Machine-learning estimates for real and hypothetical materials (not simulated directly):

At the ML-r2SCAN with hybrid band edges level, monolayer MoS2 with a La0.8Hf0.2O0.97N0.42 overlayer (remark: a learned potential made the glass; this method failed a lab check) shows a CBM of La0.8Hf0.2O0.97N0.42 relative to MoS2 of 2.63 eV. At the ML-DFT (r2SCAN) level, HfTiNb2C4(10-1) surface in P2/m shows a work function Φ of 3.61 eV. At the ML-r2SCAN+rVV10 level, the MnSiS3 bilayer (remark: this method failed a lab check) shows a work of separation W_sep of 0.250 J/m2. According to ML-DFT (r2SCAN), a crystalline Ti/ZrO2 gate stack, interfacial oxygen 7 nm⁻² (remark: a learned potential made the glass; this method failed a lab check) has an effective work function (EWF) of 3.60 eV.